Surrogate-model predictions

## LaRh$_{2}$ (110)/La$_{3}$TaO$_{7}$ (001)
ML-r2SCAN+rVV10 results
remark: this method failed a lab check: work of separation
work of separation: 1.73 J/m²

## ZrTe$_{5}$ (010)/NbSi$_{2}$ (10$\bar{1}$1)
ML-r2SCAN+rVV10 results
work of separation: 1.13 J/m²

## PrB$_{6}$ (111)/CaSnF$_{6}$ (01$\bar{1}$2)
ML-r2SCAN+rVV10 results
remark: this method failed a lab check: work of separation
work of separation: 0.88 J/m²

## YGe$_{3}$ (010)/LaMg$_{3}$ (110)
ML-r2SCAN+rVV10 results
work of separation: 2.34 J/m²

## Ni$_{3}$Si (110)/Ba$_{2}$OTe (001)
ML-r2SCAN+rVV10 results
remark: this method failed a lab check: work of separation
work of separation: 1.63 J/m²

## LaOF (101)/KPrO$_{2}$ (0001)
ML-r2SCAN+rVV10 results
work of separation: 0.33 J/m²

## AuZn (110)/Zn$_{2}$SnO$_{4}$ (100) [spinel (110)]
ML-r2SCAN+rVV10 results
remark: this method failed a lab check: work of separation
work of separation: 1.64 J/m²

## V3Sb(111) [Pm-3n] grown on Cs2PtCl6(111) [Fm-3m]
ML-r2SCAN+rVV10 results
remark: this method failed a lab check: work of separation
work of separation: 1.56 J/m²

## TiRu (111)/ZrSi$_{2}$ (001)
ML-r2SCAN+rVV10 results
work of separation: 4.08 J/m²

## SiGe (110)/SnTe (110)
ML-r2SCAN+rVV10 results
work of separation: 1 J/m²

## Mo$_{2}$GaC (0001)/HfS$_{2}$ (0001)
ML-r2SCAN+rVV10 results
remark: this method failed a lab check: work of separation
work of separation: 1.98 J/m²

## F-43m CuI(111)B on Fddd RuGa2(001)
ML-r2SCAN+rVV10 results
work of separation: 0.72 J/m²

## ZnSe$_{2}$ (100)/SrS$_{2}$ (001)
ML-r2SCAN+rVV10 results
work of separation: 0.59 J/m²

## Ba$_{3}$Nb$_{2}$O$_{8}$ (0001)/6H SiC (0001)A
ML-r2SCAN+rVV10 results
work of separation: 2.29 J/m²

## Bi (0001)/Ti$_{3}$InN (111)
ML-r2SCAN+rVV10 results
work of separation: 1.22 J/m²

## La (111)/Ti-terminated Ti$_{5}$Si$_{3}$ (0001) (Mn5Si3 structure)
ML-r2SCAN+rVV10 results
remark: this method has passed no lab check, and failed one on pairs that react
work of separation: 2.47 J/m²

## Ba$_{3}$P$_{2}$O$_{8}$ (0001)/GaP (110)
ML-r2SCAN+rVV10 results
work of separation: 0.34 J/m²

## Nb$_{5}$Te$_{4}$ (110)/K (100)
ML-r2SCAN+rVV10 results
work of separation: 0.54 J/m²

## PdAs$_{2}$ (111)/MgB$_{2}$ (10$\bar{1}$1)
ML-r2SCAN+rVV10 results
work of separation: 2.16 J/m²

## Pm-3m NbRh3(111) on Pa-3 RuTe2(100)
ML-r2SCAN+rVV10 results
remark: this method failed a lab check: work of separation
work of separation: 2.33 J/m²

## I4/mmm Mn2Au(001) on Pm-3m LiTl(111)
ML-r2SCAN+rVV10 results
work of separation: 1.99 J/m²

## Mo (100)/Pt$_{2}$Ge (10$\bar{1}$1)
ML-r2SCAN+rVV10 results
work of separation: 4.45 J/m²

## Ti$_{5}$Si$_{4}$ (100)/Ag$_{2}$GeS$_{3}$ (010)
ML-r2SCAN+rVV10 results
remark: this method failed a lab check: work of separation
work of separation: 2.77 J/m²

## TbHg (111)/RuSb$_{2}$ (110)
ML-r2SCAN+rVV10 results
remark: this method failed a lab check: work of separation
work of separation: 2.43 J/m²

## TaSb$_{2}$ (001)/Hf$_{3}$Si$_{2}$ (100)
ML-r2SCAN+rVV10 results
work of separation: 3.53 J/m²

## NbAu$_{2}$ (10$\bar{1}$1)/PbSe (100)
ML-r2SCAN+rVV10 results
remark: this method failed a lab check: work of separation
work of separation: 1.45 J/m²

## Ti (0001)/HfSi (210) (FeB structure)
ML-r2SCAN+rVV10 results
remark: this method has passed no lab check, and failed one on pairs that react
work of separation: 3.85 J/m²

## Pnnm NiSb2(110) on R3c BiFeO3(11-20)
ML-r2SCAN+rVV10 results
remark: this method failed a lab check: work of separation
work of separation: 1.03 J/m²

## PtSn$_{2}$ (110)/CoSi (100)
ML-r2SCAN+rVV10 results
work of separation: 1.94 J/m²

## Sb (0001)/TiSi (110) (FeB structure)
ML-r2SCAN+rVV10 results
remark: this method has passed no lab check, and failed one on pairs that react
work of separation: 0.94 J/m²

## I4/m Nb21S8(100) on Fm-3m ZrN(100)
ML-r2SCAN+rVV10 results
work of separation: 2.89 J/m²

## Imm2 Cu2GeTe3(101) on P-3m1 Ge2As2Te5(0001)
ML-r2SCAN+rVV10 results
remark: this method failed a lab check: work of separation
work of separation: 0.53 J/m²